Estimates, from a fitted model

# ML-estimated fusion temperature [kelvins]; ML-estimated formation enthalpy [eV per atom]
CLi₂O₁₃Pb₄Te₂ 1100, -1.5
BaNi 1000, -0.05
LaNi 1100, -0.27
RbS2 660, -0.8
PZn 1200, -0.30
Hf₂Ir 2200, -0.78
In₃Ni₅ 1200, -0.20
AgLaSe₄Si 1300, -1.1